Estimates, from a fitted model

Columns: ML-estimated transverse sound velocity [km/s]; ML-estimated Debye temperature [K]
Ti2AlC0.3Mo0.7 | 3.92, 450
Hf4PtBi2 | 1.93, 204
AlVFe1.99Mn0.01 (Fm-3m) | 4.71, 652
As3.6Ga0.4C | 2.14, 240